The following values are all machine-learning estimates of the named functional's results, rather than calculations or measurements. Some random noise has been added.

The estimated r2SCAN prediction for the segregation energy (energy change on moving the dopant from inside the semiconductor to its most stable interface site) of a single Se atom replacing Si sitting between the TaB2 film and the SiGe(110) surface (remark: an idealized interface) is -2.4 eV.
Q: What is the estimated r2SCAN+rVV10 relaxed adhesion energy (work per area to split the interface, minimized over which surface keeps the impurity) for TiAl(101)/TiSi-ended Mn5Si3-type Ti5Si3(0001) with S impurities at 1.1e15 cm⁻² between film and substrate (remark: this method has passed no lab check, and failed one on pairs that react)? A: about 1.7 J/m2.
Note on W(110) deposited over 2.4e14 S atoms per square centimetre on IrO2(100) (rutile structure) (remark: not checked against measurements): relaxed separation energy per unit area with estimated r2SCAN is 2.78 J/m2.
Checked the estimated r2SCAN+rVV10 relaxed work of separation (cost per unit area of detaching the film, with the impurity on the more favourable face) for V(110) on polar orthorhombic hafnia-type ZrO2(110) with Zr at a coverage of 0.67 ML between them (remark: this method failed a lab check: a work of adhesion's change between two substrates) and got 2.3 J/m².
For a pair of adjacent defects in Ge comprising Co at a site normally held by Ge and substitutional Fe, the estimated HSE06 pairing energy (isolated neutral defects minus neutral pair, positive if bound) is 0.5 eV.
The association energy (energy released on pairing, with all species neutral) for ZnO (P63mc) containing a single Se atom replacing O and interstitial Hf as nearest neighbours, according to estimated HSE06, is about -0.58 eV.
If estimated HSE06 is used for one Na atom in place of a host Si atom and In at a site normally held by Ge side by side in SiGe, ordered as zinc blende (the real alloy is random), the resulting pair dissociation energy (energy needed to split the neutral pair into isolated neutral defects) is 1.4 eV.
Estimated HSE06 | a vacancy whose nearest neighbours include three C in Ge (Fd-3m) after capturing one Fe atom in an interstitial position | capture energy (drop in energy on adding one neutral interstitial to the neutral cluster) | 3.46 eV
